Rough figures, taken from calculations and perturbed at random

crystalline InGaZnO4, with Ga and Zn ordered in rows, Li on Zn's site next to interstitial F | approximate HSE06 (remark: Li_Zn–F_i can rearrange into a lower defect) | thermodynamic charge transition level (-1/-2) from the valence band 1.75 eV